Estimates, from a fitted model

For each compound: ML-estimated band gap energy [electronvolts]; ML-estimated Young's modulus [gigapascals]; ML-estimated bulk modulus K [GPa]; ML-estimated formation enthalpy [eV/atom]
Hg<sub>2</sub>SiO<sub>3</sub> | 2.78 70 66 -1.66
Rb<sub>0.25</sub>K<sub>0.75</sub>ClO<sub>3</sub> | 7.85 22.2 18.3 -0.83
Ca<sub>2</sub>Ge<sub>2</sub>NiO<sub>7</sub> | 4.09 69 98 -2.40
Tl<sub>6</sub>Cu(SeO<sub>5</sub>)<sub>2</sub> | 2.31 34.4 38.0 -0.88
Sr<sub>2</sub>Al<sub>2</sub>Se<sub>5</sub> | 3.30 53 42.2 -1.66
Sc<sub>3</sub>InBi<sub>5</sub>S<sub>12</sub> | 1.25 60 51 -0.98
Sr<sub>2</sub>V<sub>2</sub>ZnO<sub>8</sub> | 3.31 92 80 -2.75
Sm2SnS4 | 1.76 84 69 -1.79
kesterite ZnAg<sub>2</sub>SnTe<sub>4</sub> | 0.84 42.9 38.2 -0.25
Cs<sub>2</sub>SeBr<sub>4</sub>Cl<sub>2</sub> [Fm-3m, No. 225] | 2.31 17.7 13.5 -1.17
CaMg<sub>1.15</sub>Zn<sub>0.85</sub>N<sub>2</sub> | 2.53 178 109 -0.83
Na<sub>2</sub>La<sub>2</sub>TeO<sub>6</sub> | 3.87 80 65 -2.60
Ir<sub>6</sub>S<sub>21</sub>Sb<sub>32</sub> [P31m, No. 157] | 0.73 70 57 -0.36
YbBr<sub>0.75</sub>Cl<sub>2.25</sub> [R-3, No. 148] | 3.79 28.0 19.1 -2.41
CaLa<sub>1.4</sub>Bi<sub>0.6</sub>Ti<sub>3</sub>O<sub>10</sub> | 3.21 195 146 -3.30
La<sub>2</sub>Ga<sub>0.33</sub>As<sub>0.9</sub>P<sub>0.1</sub>S<sub>5</sub> | 2.26 66 53 -1.65
Zn<sub>0.25</sub>Mg<sub>0.75</sub>Te | 2.96 38.6 41.1 -0.94
Y<sub>1.9</sub>Ho<sub>0.1</sub>Na<sub>0.3</sub>O<sub>2.92</sub> | 5.97 165 133 -3.72
AsKLi<sub>2</sub>O<sub>4</sub> | 5.63 65 48.6 -2.14
K<sub>3</sub>Al<sub>2</sub>P<sub>2.4</sub>As<sub>0.6</sub>O<sub>12</sub> | 6.28 87 57 -2.77
CrBa(PSe<sub>3</sub>)<sub>2</sub> | 1.27 33.7 30.2 -0.77
InO<sub>2</sub>Tl | 2.38 88 86 -1.37
TmKO2 | 6.08 142 88 -3.14
RbAg<sub>5</sub>Te<sub>3</sub> | 0.61 29.9 34.6 -0.34